Estimated by a model fitted to DFT

Crystal & Functional & Remark & Separation work [J/m²] \\
\hline
Fm-3m Rh2P(100) on Fm-3m ScAs(100) & estimated r2SCAN+rVV10 & - & 3.69 \\
Pm-3m ScPt3(100) on Fm-3m NbN(100) & estimated r2SCAN+rVV10 & - & 3.12 \\
Zr₂Ni(110)/sodium telluride (111) junction & estimated r2SCAN+rVV10 & this method failed a lab check: work of separation & 1.22 \\
ruthenium(0001)/silver indium oxide (01-12) junction & estimated r2SCAN+rVV10 & this method failed a lab check: work of separation & 1.94 \\
I41/a BaWO4(001) on I-42d ZnSnAs2(100) & estimated r2SCAN+rVV10 & - & 0.75 \\
I4/mmm La2BiO2(103) on Fm-3m La(100) & estimated r2SCAN+rVV10 & - & 1.58 \\
LaMg₂(100)/CuPN₂(101) junction & estimated r2SCAN+rVV10 & this method failed a lab check: work of separation & 3.46 \\
I4/mmm TiGa3(112) on Pm-3m NbRh3(100) & estimated r2SCAN+rVV10 & - & 4.21 \\
InGaO₃(10-12)/barium hydride iodide (001) junction & estimated r2SCAN+rVV10 & - & 0.52 \\
R-3m SnSb2Te4(0001) on R-3m Ba3As2O8(01-12) & estimated r2SCAN+rVV10 & - & 0.32 \\
P21/c ZnAs2(100) on Fm-3m NaCl(100) & estimated r2SCAN+rVV10 & - & 0.22 \\
Pnma Ru2Si(100) on I41md TaP(103) & estimated r2SCAN+rVV10 & - & 4.31 \\
NaErS₂(0001)/KErS₂(0001) junction & estimated r2SCAN+rVV10 & - & 1.26 \\
Fm-3m CaO(100) on Fm-3m Li3Sb(110) & estimated r2SCAN+rVV10 & - & 0.6 \\
Ca₄Sb₂O(001)/silver thiophosphate (100) junction & estimated r2SCAN+rVV10 & - & 0.84 \\
scandium monotelluride (10-13)/lithium(110) junction & estimated r2SCAN+rVV10 & - & 1.02 \\